Within ML-HSEsol, Ga₂HgTe₄ [I4̄] is found to have an electronic permittivity of 9.4.
Within ML-DFT-r2SCAN, CaMg₃O₈Ti₂ [P1̄] is found to have an electronic permittivity by r2SCAN of 3.40.
BaS₂Sr [P4/mmm] was studied in ML-DFT-r2SCAN, where its electronic permittivity by r2SCAN equals 4.36.
Within ML-DFT-HSE06, BaCo₂O₁₄V₄ [C2/c] is found to have an electronic permittivity of 4.23.
Within ML-DFT-r2SCAN, Se₂TeZn₃ [Cmc2₁] is found to have an electronic permittivity by r2SCAN of 6.83.
Within ML-r2SCAN and r2SCAN+rVV10, AlBr [F4̄3m] is found to have an electronic permittivity of 4.35.
Within ML-DFT-r2SCAN, B₃MgN₃Se [P3̄] is found to have an electronic permittivity by r2SCAN of 4.18.
As₄Ca₃P₂Ra₃ [P6̄2m] was studied in ML-r2SCAN and r2SCAN+rVV10, where its electronic permittivity equals 7.35.
Ba₃O₁₂Sb₂Sc₂Sr [Ima2] was studied in ML-HSEsol, where its electronic permittivity equals 3.83.
Ba₂C₃ [Cmce] was studied in ML-DFT-r2SCAN, where its electronic permittivity equals 6.33.
Cu₂LiO₂ [Pnma] was studied in ML-r2SCAN and HSE06, where its electronic permittivity equals 5.28.
Within ML-DFT-HSE06, AlF₄Rb [P2₁/m] is found to have an electronic permittivity of 1.93.